Surrogate-model predictions

crystal & case & theory & result \\
\hline
m-HfO2 & N occupying one O site with a single Li atom replacing Hf as its nearest neighbour & ML-HSE06 & reaction energy gain for Li_Hf(-1) + N_O(+3) → Li_Hf–N_O(+2) 4.15 eV \\
4H-SiC & Si atom occupying a C site paired with a Ta atom occupying a Si site & surrogate HSE06 & fixed-charge binding energy for Si_C(+1) + Ta_Si(+1) + h⁺ → Si_C–Ta_Si(+3) 0.54 eV \\